# Estimates from a network trained on simulations for real and hypothetical materials

Crystal & Theory & Unrelaxed work of separation W_sep [J/m²] \\
\hline
monolayer TiS3 on Mo(110) & ML-r2SCAN+rVV10 & 5.49 \\
Ag (100) contact to monolayer PtS2 & ML-r2SCAN+rVV10 & 0.91 \\
Cu3Au (111) contact to monolayer TiS3 & ML-r2SCAN+rVV10 & 1.04 \\
Mo (110) contact to monolayer α-In2Se3 (tetrahedral In down) & ML-r2SCAN+rVV10 & 5.17 \\
TaN (100) contact to monolayer GeS & ML-r2SCAN+rVV10 & 2.70 \\
AuIn2 (111) contact to monolayer HfS2 & ML-r2SCAN+rVV10 & 0.50 \\
NiTe2 contact to monolayer HfS2 & ML-r2SCAN+rVV10 & 0.28 \\
Ti2CCl2 contact to monolayer WSSe (Se side down) & ML-r2SCAN+rVV10 & 0.29 \\